Predictions of a model fitted to DFT for known or invented materials:

We ran ML-r2SCAN, quasi-harmonic to first order on Ni5RuGa6 [Cmmm] and found that its mean linear thermal expansion at 300 K by r2SCAN is 14.0 10⁻⁶/K.
When La3Sm2Bi3O12 [P1] is calculated with ML-r2SCAN, quasi-harmonic to first order, the mean linear thermal expansion at 300 K by r2SCAN is 6.4 10⁻⁶/K.
We ran ML-r2SCAN, quasi-harmonic to first order on LaPt2P2 [P4/nmm] and found that its mean linear thermal expansion at 300 K by r2SCAN is 12.8 10⁻⁶/K.
We ran ML-r2SCAN, quasi-harmonic to first order on ErGaO3 [P63cm] and found that its mean linear thermal expansion at 300 K by r2SCAN is 6.9 10⁻⁶/K.
We ran ML-r2SCAN, quasi-harmonic to first order on SmOF [R-3m] and found that its mean linear thermal expansion at 300 K by r2SCAN is 11.0 10⁻⁶/K.
When Cu2Nb2O7 [C2/c] is calculated with ML-r²SCAN, the mean linear thermal expansion at 300 K is 2.4 ppm/K.
We ran ML-r2SCAN, quasi-harmonic to first order on Ti3AlMg [Pm-3m] and found that its mean linear thermal expansion at 300 K by r2SCAN is 8.9 10⁻⁶/K.
We ran ML-r2SCAN, quasi-harmonic to first order on V2O5 [P4] and found that its mean linear thermal expansion at 300 K by r2SCAN is 14.4 10⁻⁶/K.